Neural-network predictions for possibly hypothetical materials

ML-r²SCAN with HSE06 band edges run on Hg₂CdBeS₄ (space group P1), V_S, under the most favorable growth conditions for the defect (remark: further charges may be stable) finished: defect formation enthalpy with the Fermi energy at midgap = 1.03 eV
ML-r²SCAN with HSE06 band edges run on Ca2ZnO3 (space group Cmc21), N on O's site, in the growth that favours it most (remark: further charges may be stable) finished: defect formation enthalpy with the Fermi energy at midgap = 2.73 eV
an ML model of the study of adsorption in HSE06 (starting from r²SCAN's structures) run on (0 4 1) YSi₁₈Sn₃MoPd₄ surface (space group Pbam) finished: Ead of O using HSE06 = -1.27 eV
ML-DFT-r2SCAN run on WYbSi (space group P6₃/mmc) finished: modulus of rigidity (G) = 61 GPa